ML-r2SCAN+rVV10 and r2SCAN gives PbTe2 (P-3m1, #164) an average longitudinal optical (LO) phonon energy of 15.6 meV. ML-r2SCAN+rVV10 gives the Ni2B(110) [I4/mcm]/V3B4(001) [Immm] interface a work function of the film minus that of the substrate of 0.69 eV. ML-r2SCAN+rVV10 gives P63/mmc Hf2S(0001) on I41/amd MoB(001) a work function of the film minus that of the substrate of -0.18 eV. ML-r2SCAN with HSE06 band edges gives a Mg_La center in Ba2LaAg5S6 (C2/m, #12) (remark: further charges may be stable) a (0/-1) CTL below the CBM of 2.17 eV.